Surrogate-model predictions

compound; symmetry; case; functional; remark; result
wurtzite AlN; -; Ga_N-K_i complex; estimated HSE06; -; energy released by the reaction Ga_N(0) + K_i(+1) → Ga_N–K_i(+1) 0.49 eV
monoclinic ZrO2; -; interstitial Pt atoms, q = +4; ML-r2SCAN; -; long-range migration barrier 3.55 eV
zinc-blende ZnS; -; nearest-neighbor pair of a Zn vacancy and Si on the S site; ML-estimated HSE06; -; binding energy of the complex formed via Si_S(-1) + v_Zn(-2) → Si_S–v_Zn(-3) -0.56 eV
diamond cubic Si; -; complex of Te in place of one Si atom and a Na_i interstitial; estimated HSE06; shallow levels aren't counted; +3/+2 charge-state transition energy above the VBM 0.23 eV
wurtzite GaN; -; As on N's site next to interstitial Cr; ML-predicted HSE06; -; binding energy of the neutral pair 0.4 eV
zinc-blende CdTe; -; nearest-neighbor pair of the Cd vacancy and Ba replacing a Cd atom; ML-estimated HSE06; shallow levels aren't counted; energy of the 0/-2 transition above the valence band top 0.68 eV
4H-SiC; P63mc; extra Ni atom between lattice sites next to As occupying one Si site; ML-estimated HSE06; -; binding energy with pair and constituents neutral 0.82 eV
MgO; -; +1 state of As_O bound to a nearest-neighbour O vacancy, rock-salt; surrogate r2SCAN; -; energy barrier for diffusion (excluding formation) 3.18 eV
zinc-blende SiGe; -; P_Ge substitutional defect immediately neighbouring Si substituting for Ge, an ordered alloy; surrogate HSE06; -; neutral complex dissociation energy -0.02 eV
zinc-blende GaP; -; Ni interstitial beside Ca on the Ga site; ML-HSE06; shallow levels aren't counted; 0/-1 level, VBM-referenced 0.98 eV
hexagonal La2O3; P-3m1; first-neighbour pair formed by a single N atom replacing O and N occupying one O site; ML-estimated HSE06; shallow levels aren't counted; position of the +4/+3 level above the VBM 1.97 eV
ZnSe; -; P_Zn–V_Zn pair carrying total charge +1, zinc-blende; ML-estimated r2SCAN; -; activation energy for migration 2.34 eV